Estimates for ideal, clean interfaces

Task: estimate the surrogate r2SCAN+rVV10 result for Fm-3m Co2FeAl(100) on Pnnm PtGe2(101).
Answer: work of separation per unit area 3.49 J/m2

Task: estimate the surrogate r2SCAN+rVV10 result for the WTe₂ (001)/DyH₂ (111) interface.
Answer: work of separation per unit area 1.06 J/m2

Task: estimate the surrogate r2SCAN+rVV10 result for the Ti₂AlC (0001)/cubic BN (111)B interface (remark: this method failed a lab check: work of separation).
Answer: work of separation per unit area 3.88 J/m2

Task: estimate the surrogate r2SCAN+rVV10 result for the VRh₃ (110)/NbIr₃ (100) interface.
Answer: work of separation per unit area 5.61 J/m2

Task: estimate the surrogate r2SCAN+rVV10 result for Im-3m V(100) on I4mm Pb2ZrTiO6(110) [perovskite (100)] (remark: this method failed a lab check: work of separation).
Answer: work of separation per unit area 3.13 J/m2

Task: estimate the surrogate r2SCAN+rVV10 result for Fm-3m TaC(100) on Fm-3m Cs2ZrCl6(100) (remark: this method failed a lab check: work of separation).
Answer: work of separation per unit area 0.26 J/m2

Task: estimate the surrogate r2SCAN+rVV10 result for the Al (111)/HfSe₃ (001) interface (remark: this method failed a lab check: work of separation).
Answer: work of separation per unit area 0.73 J/m2

Task: estimate the surrogate r2SCAN+rVV10 result for Ce (001) on top of Ti-ended Ti₅Si₃ (0001) (remark: this method has passed no lab check, and failed one on pairs that react).
Answer: interface separation energy 2.71 J/m2

Task: estimate the surrogate r2SCAN+rVV10 result for the CuS (0001)/Ta₂Se (001) interface.
Answer: work of separation per unit area 0.63 J/m2

Task: estimate the surrogate r2SCAN+rVV10 result for the NbC (100)/ZnSb (010) interface (remark: this method failed a lab check: work of separation).
Answer: work of separation per unit area 1.03 J/m2

Task: estimate the surrogate r2SCAN+rVV10 result for Pmmn Ag3Sn(100) on Pm-3m TbZn(110).
Answer: work of separation per unit area 2.02 J/m2

Task: estimate the surrogate r2SCAN+rVV10 result for the BaAg₂ (011)/TiB (001) interface.
Answer: work of separation per unit area 2 J/m2

Task: estimate the surrogate r2SCAN+rVV10 result for the Zr (101̄1)/Ag (110) interface.
Answer: work of separation per unit area 2.87 J/m2

Task: estimate the surrogate r2SCAN+rVV10 result for the Ag (111)/LaBi (100) interface.
Answer: work of separation per unit area 1.26 J/m2

Q: What does surrogate r2SCAN+rVV10 give for the LaRh₂ (110)/LaPt₂ (100) interface?
A: The work of separation per unit area is 3.1 J/m2.

Q: What does surrogate r2SCAN+rVV10 give for the Pt₂Ge₃ (100)/Y₄C₅ (100) interface?
A: The work of separation per unit area is 2.06 J/m2.